Machine-learned estimates follow: all values approximate what the named method would give, and none is a calculation or measurement. Some random noise has been added.

The estimated r2SCAN+rVV10 relaxed separation energy per unit area for the Au(001)/Pd2Si(0001) (Fe2P structure) boundary decorated with 9.2e14 atoms/cm² of Cl (remark: this method has passed no lab check, and failed one on pairs that react) is 0.61 J/m².
In the estimated r2SCAN description of the H_i defect at the interface between Hf5Ge3 and Si(111) (remark: an idealized interface), the interfacial dopant segregation energy is -1.4 eV.
Modelling the defect formed when the Te monovacancy captures an added Li atom on top of the layer in monolayer MoTe2 with estimated HSE06, one finds that the neutral-state binding energy is about 1.7 eV.
Estimated r2SCAN work of adhesion (energy per area to part the interface into relaxed surfaces, leaving the impurity where the energy is lower) for the In(101)/Al-ended γ-LiAlO2-type LiAlO2(101) stack with an amount of Cl equivalent to 1.11 ML between the layers (remark: not checked against measurements): about 1.05 J/m².
The estimated HSE06 value of the interstitial trapping energy for an interstitial C atom added to the S3V complex in Si (Fd-3m) (remark: all defects neutral) is about 1.3 eV.
Method: estimated HSE06; property: pair binding strength (energy by which the neutral pair lies below its separate neutral constituents); structure: wurtzite GaN containing interstitial vanadium and the Si_N substitutional defect as nearest neighbours; value: 4.18 eV.
In this work, the bulk-to-interface segregation energy for an extra Ti atom between lattice sites at the interface that Si(110) forms with WB (relaxed from COD 9008954) (remark: an idealized interface) at the estimated r2SCAN level is -2.7 eV.
The value we adopt for the estimated r2SCAN+rVV10 film-substrate work of separation (including relaxation, with the impurity remaining on the surface where it is more stable) of the Pt(001)/HfO2(101) (tetragonal zirconia structure) interface with O at 0.90 monolayer coverage (remark: this method failed a lab check: a work of adhesion's change between two substrates) is 1.46 J/m².
The predicted defect-pair binding energy for Ge (Fd-3m) with an interstitial Co atom sitting right next to interstitial Cr (remark: all defects neutral), using estimated HSE06, is 1.4 eV.
For the interface between Au(111) and Si-ended X1 oxyorthosilicate-type La2SiO5(010) containing an amount of N equivalent to 0.41 ML (remark: not checked against measurements), the estimated r2SCAN relaxed work of adhesion is 0.00 J/m2.
For the defect binding energy (pair and separate parts all uncharged, positive means bound) of a complex of Ag occupying one Ti site and a single Cu atom replacing Ti at nearest-neighbour separation in rutile TiO2, estimated HSE06 yields 0.0 eV.
The work of separation (relaxed, with the impurity staying on whichever surface gives the lower energy) for B-ended TaB2(0001) (aluminium diboride structure) coated with Tl(0001), with 6.7 atoms of F per square nanometre at the boundary (remark: this method has passed no lab check, and failed one on pairs that react), according to estimated r2SCAN+rVV10, is 1.01 J/m2.
The table lists the estimated r2SCAN relaxed interfacial work of separation for the Os(0001)/B-type pentoxide-type Nb2O5(110) junction incorporating 1.1e15 atoms/cm² of F (remark: not checked against measurements) as 0.7 J/m2.
This section concerns Bi(0001) in contact with fluorite-type CoSi2(111) across an interface containing H at a dose of 8.2e14 cm^-2 (remark: this method has passed no lab check, and failed one on pairs that react), whose separation energy per unit area (after relaxation, impurity kept on the side that minimizes the energy) in estimated r2SCAN+rVV10 is 0.6 J/m².
Method: estimated HSE06; property: neutral binding energy (referenced to the two isolated neutral defects, positive if pairing is favoured); structure: the La-on-Be substitution and the Nb interstitial on neighbouring sites in wurtzite BeO; value: 1.09 eV.
